Estimates, from a fitted model

Columns: ML-estimated E_g [eV]; ML-estimated Debye temperature [K]; ML-estimated formation energy [eV/atom]; ML-estimated bulk modulus [GPa]; ML-estimated room-temperature thermal conductivity [W/(m K)]
Mn0.96Fe0.04P2O6, 5.02 457 -2.42 56 3.0
KFe$_{0.05}$Au$_{0.95}$I$_{4}$, 1.22 100 -0.61 12.4 0.48
K$_{2}$LiVS$_{4}$, 2.19 225 -1.27 20.4 1.3
CaScSi$_{4}$N$_{7}$, 4.61 815 -1.50 195 7.0
Na$_{2}$Sb$_{4}$S$_{4}$O$_{19}$, 4.57 296 -1.62 31.3 1.5
Na$_{2}$In$_{2}$SiO$_{6}$, 4.01 420 -2.27 92 3.5
Te0.68Se0.32, 0.72 155 -0.03 19.8 1.5
CuNbO$_{2}$, 1.19 398 -1.93 151 11